Machine-learning estimates, not calculations

trigonal Ag2F (10-10)/cubic ZrRh3 (110) interface; estimated r2SCAN+rVV10; work of separation 3.05 J/m²